Output of a DFT surrogate for possibly hypothetical materials

With ML-HSE06 hybrid DFT, we obtain for monoclinic RbCuIn(PO₄)₂ (P2₁/c) a predicted electronic band gap of 4.2 eV.
With ML-RPBE, we obtain for the (101̄1) surface plane of hexagonal SmRhAl (P6̄m2) a DFT-RPBE CH₃ adsorption energy of 0.5 eV.
With an ML model of a dielectric-dependent hybrid + SOC, we obtain for KTa0.5Nb0.5O3/Ba0.5Sr0.5TiO3 on SrTiO3(001) (remark: this method failed a lab check) a CBO (Ba₀.₅Sr₀.₅TiO₃ relative to KTa₀.₅Nb₀.₅O₃) of 0.3 eV.
With ML-HSE06 hybrid DFT, we obtain for triclinic Bi₆ZrO₈(VO₄)₂ (P1̄) a predicted electronic band gap of 3.7 eV.